Estimates, from a fitted model

# ML-estimated volume per atom V₀ [Å³ per atom]; ML-estimated Debye temperature [kelvin]; ML-estimated energy of formation [eV/atom]
Cu2Ga0.06Ge0.94Se3, 21.7, 240, -0.31
GeO4Ti (space group I4_1/a), 9.76, 622, -2.6
FeGaTe2, 25.8, 191, -0.32
Ba11C8Sn3, 30.5, 170, -0.25
Ca2RuMoO6, 11.42, 494, -2.4
Hf5Al2C3, 15.58, 438, -0.9
Al3F24V4Zr, 12.78, 460, -3.6
Ca4SiC13O13, 13.10, 403, -1.4
SnTi3 (space group Pm-3n), 17.89, 292, -0.38
C2CaCl6, 26.1, 184, -1.1
Hg2Mn2N2O, 15.41, 239, -0.42
RbAg0.01Au0.99S2O8, 14.57, 241, -1.4
La2Nd5H9C4O15 (space group Cc), 11.95, 373, -2.3
Ba2O2S2Ti, 22.1, 260, -2.8
BaLaO3, 18.12, 312, -3.2
Ba2LaCoCu2O7, 13.82, 372, -2.2
Mg2ZrGa, 20.0, 392, -0.34
PdF6, 13.15, 232, -1.0
CsH3I4Mo3, 25.2, 143, -0.42
H15NO6S5Si6, 14.06, 284, -1.0
AgPrSiS4 (space group P21), 22.0, 264, -1.3
Na0.4Li0.6CaVO4, 13.05, 471, -2.8
Hf3Ti7, 19.11, 298, -0.03
Rb2Eu4Nb2Ag2O13, 14.61, 326, -2.7